These calculated values have been blurred a little, so none is exact

Formula & Symmetry & Case & Theory & Remark & Result \\
\hline
zinc-blende CdTe & F-43m & In on Cd's site next to interstitial H & approximate HSE06 & - & E_bind (positive = bound) for neutral defects 1.39 eV \\
HfZrO4 & Pc & La on Hf's site next to Y on Zr's site, an ordered alloy & approximate HSE06 & the host may rearrange around La_Hf–Y_Zr(+2); the host may rearrange around La_Hf(+1); the host may rearrange around Y_Zr(+1) & E_bind (positive = bound) for (La_Hf–Y_Zr)⁺² formed from La_Hf⁺¹ + Y_Zr⁺¹ 0.94 eV \\
theta-aluminium oxide & - & Mg replacing Al next to Mg replacing Al & approximate HSE06 & - & E_bind (positive = bound) for (Mg_Al–Mg_Al)⁻¹ formed from Mg_Al⁻¹ + Mg_Al⁰ -0.25 eV \\
ferroelectric orthorhombic hafnium dioxide & - & Si replacing Hf next to Sc replacing Hf & approximate HSE06 & - & E_bind (positive = bound) for (Sc_Hf–Si_Hf)⁻¹ formed from Sc_Hf⁻¹ + Si_Hf⁰ 0.19 eV \\
wurtzite gallium(III) nitride & - & H interstitial next to Ge replacing Ga & approximate HSE06 & - & transition level ε(0/+2) measured from the VBM 2.49 eV \\
c-elemental silicon & - & Ni interstitial next to a substitutional As dopant & approximate HSE06 & - & E_bind (positive = bound) for Fermi energy at mid-gap -0.22 eV \\
wurtzite zinc(II) oxide & - & vacant O site next to Ag replacing Zn & approximate HSE06 & - & transition level ε(+1/+2) measured from the VBM 0.15 eV \\
4H-carborundum & - & N interstitial next to a Si-on-C antisite defect & approximate HSE06 & Si_C–N_i can rearrange into a lower defect; N_i can rearrange into a lower defect & E_bind (positive = bound) for Fermi energy at mid-gap 0.92 eV \\
wurtzite BeO & P63mc & F on O's site next to F on O's site & approximate HSE06 & F_O–F_O(-3) may not be converged; F_O–F_O(-4) may not be converged; the host may rearrange around F_O–F_O(-4) & transition level ε(-4/-3) measured from the VBM 8.63 eV \\
monoclinic gallia & - & N replacing O next to Be replacing Ga & approximate HSE06 & Be_Ga–N_O(+1) is lower with its parts further apart & transition level ε(-1/+1) measured down from the CBM 1.89 eV \\
anatase titania & - & W_i diffusion, net charge +4 & approximate r2SCAN & - & three-dimensional migration energy 1.86 eV \\
romarchite (stannous oxide) & - & H interstitial next to K replacing Sn & approximate HSE06 & - & E_bind (positive = bound) for Fermi energy at the valence band edge 0.61 eV \\
rhombohedral lithium metatantalate & - & He_i diffusion, net charge 0 & approximate r2SCAN & - & three-dimensional migration energy 1.69 eV \\
monoclinic zirconium oxide & - & diffusion of the Ga_Zr-Va_Zr complex, net charge -5 & approximate HSE06 & The guest and the vacancy have formal charges of one sign, so they may repel, and be kept together only by the definition & E_mig along [0 1 0] 2.8 eV \\
ZnTe & F-43m & vacancy of Zn next to a vacancy of Zn & approximate HSE06 & the host may rearrange around v_Zn–v_Zn(0); v_Zn–v_Zn can rearrange into a lower defect & transition level ε(-2/0) measured from the VBM 0.27 eV \\
AlAs & F-43m & Sc migration by the vacancy mechanism, zinc-blende, on Al's site, paired with a vacancy of Al, charge -3 & approximate HSE06 & - & three-dimensional migration energy 2.15 eV \\